Values estimated by a neural network for known or invented materials (not first-principles results)

According to ML-r2SCAN, the (221) surface of Sr2FeScO5 (Cmc21) has an E_vac − E_VBM of 4.04 eV.

At the ML-r²SCAN+rVV10 level, the As–Se exchange defect in NiAsSe3 (R-3) (charge: 0) shows a swap energy ΔE_swap for two nearby atoms of 1.60 eV.

According to ML-r²SCAN+rVV10, a-Ba–Ta–Zr–Al–O (12.9 at.% Ba, 10.3 at.% Ta, 8.1 at.% Zr, 5.5 at.% Al and 63.2 at.% O) (remark: a learned potential made the glass) has an E of 71 GPa.

At the ML-r2SCAN level, ScPd2In (Cmcm) shows an unscreened plasma frequency of 4.67 eV.

At the ML-r2SCAN level, the amorphous SiO2/HfO2 interface modified by an oxide layer of 50 at.% Tm and 50 at.% Sc on a cation basis (remark: a learned potential made the glass; this method failed a lab check; the HfO2 is largely crystalline) shows a ΔVt of -0.189 V.

At the ML-r2SCAN level, MnLi2Te2 (R3m) shows a formation energy per atom of -0.92 eV per atom.

According to ML-r2SCAN, Ta3Ti6SiNi6Ru2 (C2/m) has an unscreened plasma frequency of 2.17 eV.

According to ML-r²SCAN+rVV10, a-La–Al–Hf–O (25.8 at.% La, 9 at.% Al, 4.3 at.% Hf and 60.9 at.% O) (remark: a learned potential made the glass) has a mass density of 6.07 g/cm³.

According to ML-r²SCAN+U, Zn2CaSrF8 (I-42m) (temperature: 300 K) has an isotope-pure lattice thermal conductivity (LTC) of 1.83 W/(m·K).

According to ML-r²SCAN+rVV10, Ru(0001) on Ti-ended Ti2AlN(0001) (211 MAX structure) (remark: this method failed a lab check) has a separation work of 6.09 J m-2.

At the ML-r²SCAN+U level, Bi2FePd3O8 (P-1) shows an unscreened plasma frequency of 2.02 eV.

At the ML-r²SCAN+rVV10 with HSE06 band edges level, the Ta(110)–MgGa2O4(001) (spinel type) interface shows an n-type SBH of 0.85 eV.